About these data: all values are estimated by a machine-learned model of the named method and are neither calculated nor measured. Some random noise has been added.

The short answer is that the ML-estimated HSE06 binding energy for the nearest-neighbour configuration of one N atom in place of a host Se atom and the Co adatom in single-layer WSe₂ (remark: all defects neutral) is 2.4 eV.
The short answer is that the ML-estimated HSE06 binding energy (positive if they attract) (between neutral defects) for a nearest-neighbor V(La)–Cr(La) pair in A-lanthanum sesquioxide is 1.4 eV.
The ML-estimated HSE06 data give the binding energy (positive if they attract) (between neutral defects) for the complex formed by a manganese substitutional on titanium and a titanium vacancy defect in rutile TiO2 as 2.19 eV.
If ML-estimated HSE06 is used for a Sb–B defect pair (Sb_C–B_i) in 3C-SiC (F-43m, no. 216), the resulting binding energy (positive if they attract) (between neutral defects) is about -0.5 eV.
With exchange and correlation described by ML-estimated HSE06, the E_bind (neutral defects, energy cost of separating the pair) for a complex of As incorporated on the O sublattice and the Mn interstitial in A-lanthanum(III) oxide is 3.1 eV.
The ML-estimated HSE06 functional places the binding energy Eb for neutral pair from neutral constituents (> 0 is attractive) for interstitial Ag next to interstitial Cr in zinc-blende ZnS (F-43m) at 0.6 eV.
Density functional theory with ML-estimated HSE06 puts the E_bind for neutral defects (positive means attraction) for a pair made of nitrogen at the oxygen position and interstitial tungsten in C-type Sc2O3 at 4.47 eV.
